These calculated values have been blurred a little, so none is exact

Calculations on a S-on-O substitution complexed with a La-on-Hf substitution in monoclinic hafnium oxide [No. 14] with approximate HSE06 (remark: La_Hf–S_O(+5) may not be converged; the host may rearrange around La_Hf–S_O(+3); the host may rearrange around La_Hf–S_O(+5); a level of La_Hf–S_O may be missing) yield a trap level E_t − E_v (+5/+3) of 0.94 eV.

With approximate HSE06, we obtain for Li on Al's site next to Ti on Al's site in wurtzite AlN [P63mc] a trap level E_t − E_v (-1/-2) of 4.64 eV.